# Properties predicted by machine learning for known or invented materials (not calculations)

ML-r2SCAN+rVV10 gives NiAl(110) on B-ended ScB2(11−21) (aluminium diboride structure) (remark: this method failed a lab check) a work of separation of 3.50 J/m².
ML-r2SCAN+rVV10 gives Cu3Au(111) on top of TiSi(110) (remark: this method failed a lab check) a work of separation of 2.66 J/m².
ML-r2SCAN+rVV10 gives Ga(010) on top of HfC(001) (remark: this method failed a lab check) a work of separation of 1.89 J/m².
ML-r2SCAN+rVV10 gives Mo(110) on top of CaSnO3(001) (remark: this method failed a lab check) a work of separation of 3.22 J/m².
ML-r2SCAN+rVV10 predicts that Al3Sc(111) on top of anatase-type TiO2(001) (remark: this method failed a lab check) has a work of separation of 1.48 J/m².
ML-r2SCAN+rVV10 gives Cu(111) on top of Zr-terminated CaZrO3(010) (remark: this method failed a lab check) a work of separation of 1.18 J/m².
ML-r2SCAN+rVV10 predicts that Fe(110) on top of NaTaO3(120) (remark: this method failed a lab check) has a work of separation of 1.42 J/m².
ML-r2SCAN+rVV10 predicts that Pt(001) on top of B-terminated ZrB2(0001) (remark: this method failed a lab check) has a work of separation of 5.13 J/m².
ML-r2SCAN+rVV10 gives Zn(0001) on top of Hf-terminated HfB2(0001) (remark: this method failed a lab check) a work of separation of 3.41 J/m².
ML-r2SCAN+rVV10 predicts that Sb(0001) on top of Hf-terminated SrHfO3(101) (remark: this method failed a lab check) has a work of separation of 0.44 J/m².
ML-r2SCAN+rVV10 gives CoAl(110) on top of rutile-type TiO2(110) (remark: this method failed a lab check) a work of separation of 1.44 J/m².
ML-r2SCAN+rVV10 gives Rh(001) on top of TaN-terminated Ta2N(11−21) (remark: this method failed a lab check) a work of separation of 5.32 J/m².
ML-r2SCAN+rVV10 gives Nb(110) on N-ended TaN(0001) (tungsten carbide structure) (remark: this method failed a lab check) a work of separation of 6.29 J/m².
ML-r2SCAN+rVV10 gives Pt3Sn(111) on C-ended W2C(110) (ζ-Fe2N structure) (remark: this method failed a lab check) a work of separation of 2.92 J/m².
ML-r2SCAN+rVV10 predicts that Zr(0001) on NaCl(001) (rock salt structure) (remark: this method failed a lab check) has a work of separation of 0.53 J/m².
ML-r2SCAN+rVV10 predicts that Co(0001) on top of Ta2C(0001) (remark: this method failed a lab check) has a work of separation of 5.37 J/m².